| compound | space group | system | theory | energy of occupied surface states above the valence band maximum [eV] |
|---|---|---|---|---|
| F6 In1 Ta1 (110) | Fm-3m, no. 225 | - | ML-DFT (r2SCAN) | 0.51 |
| Be3 In1 P3 (121) | Pnma, no. 62 | - | ML-r2SCAN+rVV10 | 0.17 |
| Mg4HgO5 | C2/m | (010) surface | ML-DFT (r2SCAN) | 0.23 |
| Al1 Be1 Cu1 S7 Si2 (10-11) | P6_1, no. 169 | - | ML-DFT (r2SCAN) | 0.6 |
| YCuO2 | R3m | (11-20) surface | ML-DFT (r2SCAN) | 0.29 |
| Ge2 O6 Pb1 (20-21) | P321, no. 150 | - | ML-DFT (r2SCAN) | 0.49 |
| K2 O26 Pt1 Se8 (01-1) | P-1, no. 2 | - | ML-DFT (r2SCAN) | 0.22 |
| InAsO4 | I41/amd | (110) surface | ML-DFT (r2SCAN) | 0.27 |
| KLaF4 (potassium lanthanum fluoride) | P4/mmm, no. 123 | (100)-oriented surface | ML-DFT (r2SCAN) | 0.20 |
| C2 Ca1 Se2 (101) | I4/mcm, no. 140 | - | ML-DFT (r2SCAN) | 0.18 |
| Al1 Li1 O7 P2 (001) | P2_1, no. 4 | - | ML-r2SCAN+U | 0.9 |
| As2 O9 V1 Zn2 (100) | I4cm, no. 108 | - | ML-r2SCAN+U | 0.40 |
| Co1 O4 Ta1 (31-3) | C2/m, no. 12 | - | ML-r2SCAN+U | 0.7 |
| Hg2 S2 Sr3 Te4 Zn1 (01-12) | P3, no. 143 | - | ML-DFT (r2SCAN) | 0.21 |
| Ba2 O21 Ta6 Ti2 (20-1) | C2/m, no. 12 | - | ML-DFT (r2SCAN) | 0.44 |
| ordered Sn0.875Ge0.125O2 (010) | Immm, no. 71 | - | ML-DFT (r2SCAN) | 0.42 |
| Mn1 O5 Si1 Zn2 (11-1) | C2/m, no. 12 | - | ML-r2SCAN+U | 0.25 |
| Ca1 F6 Sn1 (311) | Fm-3m, no. 225 | - | ML-DFT (r2SCAN) | 1.5 |
| SO2 | C2 | (100) surface | ML-DFT (r2SCAN) | 0.25 |
| Cu1 Dy3 Ge1 Se7 (10-10) | P6_3, no. 173 | - | ML-DFT (r2SCAN) | 0.26 |
| C14H10CdN2O5 (10-10) | P-3m1, no. 164 | - | ML-DFT (r2SCAN) | 0.24 |
| HgS (mercuric sulfide) | Pnma, no. 62 | (011)-oriented surface | ML-r2SCAN+rVV10 | 0.19 |
| double perovskite strontium yttrium tantalate (211) | - | - | ML-DFT (r2SCAN) | 0.6 |
| Ca1 Na1 P1 (103) | P4/nmm, no. 129 | - | ML-DFT (r2SCAN) | 0.21 |
| La2 O6 W1 (100) | P2_12_12_1, no. 19 | - | ML-DFT (r2SCAN) | 0.23 |
| Rb3ErF6 | Fm-3m | (100) surface | ML-DFT (r2SCAN) | 0.19 |
| CrO3 (chromium(VI) oxide) | Pbcn, no. 60 | (110)-oriented surface | ML-DFT (r2SCAN) | 0.24 |
| Ca2 Ce4 Li3 Mn1 N9 (100) | I-4m2, no. 119 | - | ML-DFT (r2SCAN) | 0.21 |
| FeCoO5 | C2/c | (10-1) surface | ML-r2SCAN+U | 0.18 |
| Sr2ZnSi2O7 (strontium zinc silicate) | P-42_1m, no. 113 | (100)-oriented surface | ML-DFT (r2SCAN) | 0.8 |
| Ni1 O5 Zn4 (100) | I-4m2, no. 119 | - | ML-DFT (r2SCAN) | 0.16 |
| ordered Zn0.5Cd0.5S (100) | P-4m2, no. 115 | - | ML-DFT (r2SCAN) | 0.20 |